Task: estimate the ML-r2SCAN shifted to the HSE06 gap result for Li2BaSnS4 (space group I-42m, tetragonal).
Answer: Abbe number (ν_d) 18.9

Q: What does ML-r2SCAN shifted to the HSE06 gap give for Ag2TiGeO5 (space group P4/nmm)?
A: The Abbe number (ν_d) is 21.7.

Task: estimate the ML-r2SCAN+rVV10 shifted to the HSE06 gap result for NbRhO4 (space group P-1).
Answer: Abbe number (ν_d) 10.9

Q: What does ML-r2SCAN shifted to the HSE06 gap give for CsSr(NH2)3 (space group P2_1/c, monoclinic)?
A: The Abbe number (ν_d) is 27.9.

Q: What does ML-r2SCAN+U shifted to the HSE06 gap give for Fr4NpF10 (space group I4/m)?
A: The Abbe number (ν_d) is 36.9.

Task: estimate the ML-r2SCAN+U shifted to the HSE06 gap result for CaGaF5 (space group C2/c).
Answer: Abbe number (ν_d) 103

Q: What does ML-r2SCAN+rVV10 shifted to the HSE06 gap give for Ag3CeSc2S6 (space group C2/m)?
A: The Abbe number (ν_d) is 16.0.

Q: What does ML-r2SCAN shifted to the HSE06 gap give for RbTa(PO4)2 (space group C2/m)?
A: The Abbe number (ν_d) is 37.5.

Task: estimate the ML-r2SCAN shifted to the HSE06 gap result for InNb3O9 (space group Pnma).
Answer: Abbe number (ν_d) 22.1

Task: estimate the ML-r2SCAN+rVV10 shifted to the HSE06 gap result for Mg3(PO4)2·8H2O (space group C2/m, monoclinic).
Answer: Abbe number (ν_d) 90

Q: What does ML-r2SCAN+U+rVV10 shifted to the HSE06 gap give for K3Mo2Br9 (space group P63/m)?
A: The Abbe number (ν_d) is 15.4.

Q: What does ML-r2SCAN+rVV10 shifted to the HSE06 gap give for C6H8N2O3S (space group P2_1/c, monoclinic)?
A: The Abbe number (ν_d) is 19.3.